Estimates for ideal, clean interfaces

Fm-3m NbN(100) on F-43m TmNiSb(100) by ML-r2SCAN+rVV10 (remark: this method failed a lab check: work of separation) => ideal work of separation (W_sep) 1.89 J m-2
zirconium monosilicide (001) [Cmcm] deposited on RbLaO₂(0001) [R3̄m] by ML-r2SCAN+rVV10 (remark: this method failed a lab check: work of separation) => ideal work of separation (W_sep) 0.26 J m-2
yttrium niobate (010) [C2/c] deposited on silicon(110) [Fd3̄m] by ML-r2SCAN+rVV10 => ideal work of separation (W_sep) 1.03 J m-2
indium monoselenide (0001) [P6̄m2] deposited on BiCuS₂(100) [Pnma] by ML-r2SCAN+rVV10 => ideal work of separation (W_sep) 0.31 J m-2
SRO(010) [Pnma] deposited on titanium trialuminide (001) [I4/mmm] by ML-r2SCAN+rVV10 => ideal work of separation (W_sep) 4.83 J m-2
titanium monoxide (201) [C2/m] deposited on sodium chloride (100) [Fm3̄m] by ML-r2SCAN+rVV10 (remark: this method failed a lab check: work of separation) => ideal work of separation (W_sep) 0.71 J m-2
thallium(0001) [P6₃/mmc] deposited on diniobium carbide (011) [Pnma] by ML-r2SCAN+rVV10 => ideal work of separation (W_sep) 1.73 J m-2
iridium(111) [Fm3̄m] deposited on ruthenium dioxide (101) [P4₂/mnm] by ML-r2SCAN+rVV10 => ideal work of separation (W_sep) 2.64 J m-2
HfRu(111) [Pm3̄m] deposited on barium tritelluride (101) [P4̄2₁m] by ML-r2SCAN+rVV10 (remark: this method failed a lab check: work of separation) => ideal work of separation (W_sep) 2.65 J m-2
lithium triborate (100) [Pna2₁] deposited on rubidium chloride (110) [Fm3̄m] by ML-r2SCAN+rVV10 => ideal work of separation (W_sep) 0.49 J m-2
barium titanate (010) [Amm2] deposited on thallium hexachloroplatinate (110) [Fm3̄m] by ML-r2SCAN+rVV10 => ideal work of separation (W_sep) 0.39 J m-2
magnesium tetraboride (100) [Pnma] deposited on CaZnF₄(112) [I4₁/a] by ML-r2SCAN+rVV10 => ideal work of separation (W_sep) 1.03 J m-2
I41/amd Sn(110) on Pbcn Rh2S3(010) by ML-r2SCAN+rVV10 (remark: this method failed a lab check: work of separation) => ideal work of separation (W_sep) 1.55 J m-2
dimolybdenum nitride (001) [I4₁/amd] deposited on boron nitride (110) [F4̄3m] by ML-r2SCAN+rVV10 (remark: this method failed a lab check: work of separation) => ideal work of separation (W_sep) 1.98 J m-2
calcium iodide (0001) [P3̄m1] deposited on BaCu₂S₂(001) [Pnma] by ML-r2SCAN+rVV10 => ideal work of separation (W_sep) 0.27 J m-2
dirhodium phosphide (111) [Fm3̄m] deposited on cobalt(110) [Fm3̄m] by ML-r2SCAN+rVV10 => ideal work of separation (W_sep) 3.82 J m-2
Fm-3m Au(100) on I4/mmm Ca2ZnN2(001) by ML-r2SCAN+rVV10 (remark: this method failed a lab check: work of separation) => ideal work of separation (W_sep) 1.1 J m-2
Y(0001) on In2O3(01−12) (corundum structure) by ML-r2SCAN+rVV10 (remark: this method failed a lab check: a work of adhesion's change between two substrates) => separation work 5.27 J m-2
titanium silicon carbide (0001) [P6₃/mmc] deposited on tungsten carbide (101̄1) [P6̄m2] by ML-r2SCAN+rVV10 => ideal work of separation (W_sep) 4.97 J m-2
CuZn(110)/N-terminated molybdenum mononitride (112̄0) (δ-MoN type) by ML-r2SCAN+rVV10 (remark: this method has passed no lab check, and failed one on pairs that react) => separation work 1.26 J m-2
tantalum dioxide (100) [P4₂/mnm] deposited on antimony(0001) [R3̄m] by ML-r2SCAN+rVV10 => ideal work of separation (W_sep) 0.25 J m-2
NbAu₂(112̄0) [P6/mmm] deposited on Sr₂Ru₃O₁₀(101̄) [C2/m] by ML-r2SCAN+rVV10 => ideal work of separation (W_sep) 2.86 J m-2
P63mc Ru7B3(10-10) on P4/mmm CoPt(001) by ML-r2SCAN+rVV10 => ideal work of separation (W_sep) 4.47 J m-2
Ta₂Ni(110) [I4/mcm] deposited on nickel carbide (011̄2) [R3̄c] by ML-r2SCAN+rVV10 => ideal work of separation (W_sep) 5.81 J m-2
Im-3m Li(110) on Fd-3m SrPd2(111) by ML-r2SCAN+rVV10 => ideal work of separation (W_sep) 1.73 J m-2
I4/mcm Mo2B(001) on P42/nmc HfO2(001) by ML-r2SCAN+rVV10 (remark: this method failed a lab check: work of separation) => ideal work of separation (W_sep) 2.15 J m-2
Fm-3m TiN(100) on Fd-3m YIr2(100) by ML-r2SCAN+rVV10 => ideal work of separation (W_sep) 2.12 J m-2
titanium digermanide (010) [Fddd] deposited on lithium(100) [Im3̄m] by ML-r2SCAN+rVV10 => ideal work of separation (W_sep) 1.77 J m-2
Pm-3n Mo3Ga(110) on I-43d Bi4Si3O12(110) by ML-r2SCAN+rVV10 (remark: this method failed a lab check: work of separation) => ideal work of separation (W_sep) 2.71 J m-2
tetraindium triselenide (010) [Pnnm] deposited on magnesium aluminate (100) [Fd3̄m] by ML-r2SCAN+rVV10 => ideal work of separation (W_sep) 0.97 J m-2
thallium bromide (110) [Pm3̄m] deposited on NaInSe₂(101̄4) [R3̄m] by ML-r2SCAN+rVV10 => ideal work of separation (W_sep) 0.41 J m-2
P63/mcm Hf5Ge3(10-10) on Pnma Pd3B(001) by ML-r2SCAN+rVV10 => ideal work of separation (W_sep) 4.33 J m-2